## Rb3SbCl6 (P21/c)
ML-r2SCAN+rVV10 results
predicted Eg^SOC: 3.52 eV

## tetragonal ZnCa2Ge2O7 (#113)
ML-hybrid DFT (HSE06) results
predicted Eg^SOC: 4.92 eV

## tetragonal PbRb2IBrCl2 (#107)
ML-r2SCAN+rVV10 results
predicted Eg^SOC: 2.03 eV

## monoclinic Zn4La6O13 (#8)
ML-DFT (r2SCAN) results
predicted Eg^SOC: 2.08 eV

## monoclinic SnCo2La4 (#9)
ML-DFT (r2SCAN) results
predicted Eg^SOC: 0.01 eV

## tetragonal HfLiON (#123)
ML-hybrid DFT (HSE06) results
predicted Eg^SOC: 1.31 eV

## Zr3GaSn2 (Cmcm)
ML-DFT (r2SCAN) results
predicted Eg^SOC: 0.00 eV

## tetragonal In2GeS (#122)
ML-hybrid DFT (HSE06) results
predicted Eg^SOC: 0.59 eV

## rhombohedral SnLa2At2 (#166)
ML-hybrid DFT (HSE06) results
predicted Eg^SOC: 0.31 eV

## orthorhombic Zn3Co5Ge6Ir3Rh3 (#65)
ML-DFT (r2SCAN) results
predicted Eg^SOC: 0.00 eV

## trigonal TiHf3Si2Sb2 (#156)
ML-DFT (r2SCAN) results
predicted Eg^SOC: 0.00 eV

## monoclinic U2Cs5Br12 (#12)
ML-r2SCAN+rVV10 results
predicted Eg^SOC: 0.09 eV